Compound & Symmetry & Method & Remark & Result \\
\hline
a-Fe₇YN₂ & - & ML-DFT-r2SCAN & a learned potential made the glass & ρ 6.71 g/cm3 \\
GeH2C2N3 & P1 & ML-DFT-r2SCAN & without LO-TO splitting & maximum zone-center phonon frequency (no LO-TO splitting) 3383 cm-1 \\
TeO₂(101) (paratellurite structure) with an In(101) overlayer & - & ML-r²SCAN+rVV10 with HSE06 band edges & - & n-type Schottky barrier 1.38 eV \\
CaMgSi₂P₄ & I4̄, tetragonal & ML-DFT-r2SCAN & - & static dielectric constant 13.8 \\
GaScV2O8 & P-3m1 & ML-DFT-r2SCAN & - & predicted energy gap 3.29 eV \\
PdPt₄S₅ & P4₂/m, tetragonal & ML-DFT-r2SCAN & - & high-frequency dielectric constant ε_∞ (r2SCAN) 15.3 \\
Mg4Ag28Se9S9 & P-1 & ML-r²SCAN+rVV10 & - & hole effective mass m_p* 0.91 m_0 \\
single-layer MoS₂ on a HfSiS electrode & - & ML-r²SCAN+rVV10 & - & unrelaxed work of adhesion 0.30 J m-2 \\